Calculated results with some random noise added

compound & space group & case & functional & remark & result \\
\hline
WS2 & P63/mmc & interstitially diffusing Be, q = +2, bulk 2H & approximate HSE06 & - & migration barrier (within the (0 0 1) plane) 1.07 eV \\
In2O3 & Ia-3 & Mg_int, q = +2, bixbyite & approximate HSE06 & - & migration barrier (in all three dimensions) 1.03 eV \\
silicon & - & +2 state of diffusing Zn interstitials & approximate r2SCAN & - & migration energy (in all three dimensions) 0.18 eV \\
CaF2 & Fm-3m & Na hopping via vacancies, fluorite-type, on Ca's site, paired with a vacancy of Ca, charge -3 & approximate r2SCAN & The guest and the vacancy have formal charges of one sign, so they may repel, and be kept together only by the definition & kinetic barrier to long-range diffusion (in all three dimensions) 1.98 eV \\